formula, space group, method, result
Ca₂WO₄, P1̄, ML-DFT (r2SCAN), Frohlich coupling strength for holes 4
Sr2CaSi6Pt8Au4, P4mm, ML-DFT (r2SCAN), interband contribution to ε_2 at 1.5 eV 20
AcAl₁₁Cu, C2/m, ML-DFT (r2SCAN), R_min at the reflectivity dip 76 %
AlGaIrAu₂, F4̄3m, ML-DFT (r2SCAN), volume-normalised absorption cross-section of a small spherical particle in water over 700–1350 nm 4.9 μm²/μm³